Surrogate-model predictions for possibly hypothetical materials (not simulated directly)

ML-r2SCAN predicts that amorphous La39Mo25Ta25Si11 oxide (remark: a learned potential made the glass) has a zero-frequency dielectric constant of 17.1.